Formula; Space group; System; Functional; Remark; Result
amorphous Ge15As47Se38; -; -; ML-r²SCAN+rVV10; a learned potential made the glass; density (d) 4.5 g/cm3
HfTi2S; R32; -; ML-r2SCAN meta-GGA; -; E_f -0.8 eV atom⁻¹
Sr2BaF6; I4/mmm, #139; F vacancy defect (VF), in the growth that favours it most; ML-r²SCAN with HSE06 band edges; further charges may be stable; formation energy ΔE_f with the Fermi level at the center of the bandgap -2.1 eV
Al4MgSiP6; P21, #4; -; ML-r2SCAN meta-GGA; -; ε_∞ 7.5
Sn3Te8Pd10Pt9; Pmn21; -; ML-r²SCAN+rVV10; -; E_f -0.4 eV atom⁻¹
amorphous La26Se36S38; -; -; ML-r2SCAN meta-GGA; a learned potential made the glass; static k value 20
RuAl/3C-SiC(001); -; -; ML-r²SCAN with HSE06 band edges; this method failed a lab check; Schottky barrier to the conduction band 0.7 eV
bilayer of CuC3NH4I; -; -; ML-r²SCAN+rVV10; this method failed a lab check; work of separation 0.22 J m-2